Surrogate-model predictions

ML-estimated HSE06 run on Hf1 O2 [Pca21, No. 29], Te replacing O complexed with Si replacing Hf (Te_O–Si_Hf) finished: binding energy (positive if they attract) (Si_Hf(0) + Te_O(+2) → Si_Hf–Te_O(+2)) = 2.35 eV
surrogate HSE06 run on 4H-SiC [P63mc, No. 186], O replacing C complexed with F replacing C (O_C–F_C) finished: binding energy (positive if they attract) (F_C(+1) + O_C(0) → F_C–O_C(+1)) = 1.34 eV
ML-predicted HSE06 run on α-Al2O3 [R-3c], As on O's site next to O on Al's site finished: binding energy (positive if they attract) (As_O(-1) + O_Al(-4) → As_O–O_Al(-5)) = 0.99 eV
ML-HSE06 run on c-Si, Pd on a lattice site complexed with As on a lattice site (Pd_Si–As_Si) finished: binding energy (positive if they attract) (As_Si(+1) + Pd_Si(-1) + e⁻ → As_Si–Pd_Si(-1)) = 0.89 eV
surrogate HSE06 run on α-quartz SiO2 [P3221, No. 154], Si vacancy complexed with Cd replacing Si (V_Si–Cd_Si) finished: binding energy (positive if they attract) (Fermi level at the conduction band's bottom) = -2.51 eV
ML-predicted HSE06 run on wurtzite GaN [P63mc], Y on Ga's site next to interstitial H finished: binding energy (positive if they attract) (between neutral defects) = 0.54 eV